According to ML-r2SCAN meta-GGA, the (110) surface of Nb3Al (P42/n) has a work function of 4.1 eV.